Estimated by a model fitted to DFT

1. alpha-quartz SiO2 (space group P3221), Na on the Si site neighboring C at an interstitial site: ML-predicted HSE06 (remark: shallow levels aren't counted) (0/+) thermodynamic transition level above the valence band edge 2.85 eV
2. fluorite-type CaF2, diffusion of the Sn_Ca-Vac_Ca complex, neutral charge state: ML-predicted r2SCAN migration barrier 2.5 eV
3. MgO, Sc on the Mg site neighboring H at an interstitial site: ML-predicted HSE06 (remark: shallow levels aren't counted) (0/2+) thermodynamic transition level above the valence band edge 4.06 eV
4. AlN, Ga on the N site neighboring Ti on the Al site: surrogate HSE06 binding energy of the complex (Ga_N^{0} + Ti_Al^{+} → (Ga_N-Ti_Al)^{+}, energy cost of separating the pair) 0.96 eV
5. monoclinic HfO2, Lu on the Hf site neighboring Na at an interstitial site: surrogate HSE06 binding energy of the complex (Lu_Hf^{-} + Na_i^{-} → (Lu_Hf-Na_i)^{2-}, energy cost of separating the pair) 0.03 eV
6. 3C-SiC, Cu_i diffusion, 2+ charge state: surrogate HSE06 migration barrier 1.9 eV
7. c-BN, As on the N site neighboring Na at an interstitial site: ML-estimated HSE06 (remark: shallow levels aren't counted) (+/2+) thermodynamic transition level above the valence band edge 0.17 eV
8. rutile SnO2, Hf on the Sn site neighboring Nb on the Sn site: ML-HSE06 binding energy of the complex (p-type limit, EF = Ev, energy cost of separating the pair) 0.03 eV
9. alpha-Al2O3 (space group R-3c), S on the O site neighboring Mn at an interstitial site: ML-predicted HSE06 (remark: shallow levels aren't counted) (5+/6+) thermodynamic transition level above the valence band edge 0.03 eV
10. ceria (CeO2), antisite Ce on the O sublattice neighboring Na on the Ce site: ML-predicted HSE06 binding energy of the complex (Ce_O^{7+} + Na_Ce^{-} → (Ce_O-Na_Ce)^{6+}, energy cost of separating the pair) 3.67 eV
11. α-quartz GeO2, Co at an interstitial site neighboring H at an interstitial site: ML-estimated HSE06 binding energy of the complex (EF = Ev + Eg/2, energy cost of separating the pair) -0.54 eV
12. HfZrO4 (space group Pc), Re on Zr's site next to interstitial O, an ordered alloy: ML-HSE06 binding energy of the complex (Re_Zr^{2-} + O_i^{2-} → (Re_Zr-O_i)^{4-}, energy cost of separating the pair) -0.1 eV